# Output of a DFT surrogate for known or invented materials (not calculations)

Within ML-HSE06, C13H19NO3 in P21 is found to have an optical permittivity ε_opt of 2.52.
ordered In0.4Al0.6P in I-4m2 was studied in ML-r2SCANh, where its optical permittivity ε_opt equals 7.77.